Estimates from a network trained on simulations (not simulated directly):

| crystal | space group | case | method | remark | result |
|---|---|---|---|---|---|
| Ca3Rh5Ni | P-3m1 | (01-11) surface | ML-r2SCAN | - | work function Φ 3.1 eV |
| YTa2O5 | Pmmn | - | ML-r2SCAN+U | - | plasma frequency 2.0 eV |
| amorphous Si–Mg–O–N (26.2 at.% Si, 13.5 at.% Mg, 49.5 at.% O and 10.9 at.% N) | - | - | ML-r2SCAN | a learned potential made the glass | formation energy per atom -2.5 eV atom⁻¹ |
| C12H10Cl2N2 | P-1 | - | ML-r2SCAN+rVV10 | - | m_h 6 m₀ |
| Lu2NiAl(100) | Fm-3m | - | ML-r2SCAN | - | work function Φ 3.7 eV |
| Lu5Sn3O | I4/mcm | - | ML-PBEsol | - | enthalpy of formation -1.2 eV atom⁻¹ |
| In0.5Ga0.5As0.9375P0.0625/In0.125Al0.375Ga0.5As heterostructure, strained to InP (001) | - | - | ML-HSE06 + spin-orbit coupling | this method failed a lab check | band offset CBM(second layer) − CBM(first layer) 0.5 eV |
| Au(110)–monolayer BiOBr interface | - | - | ML-r2SCAN+rVV10 with HSE06 band edges | this method failed a lab check | E_c − E_F at the interface -0.3 eV |